A fitted model's guesses for real and hypothetical materials (not calculations).

* CaAgBiF6 [P42nm]: ML-r2SCAN meta-GGA ΔH_f -2.76 eV atom⁻¹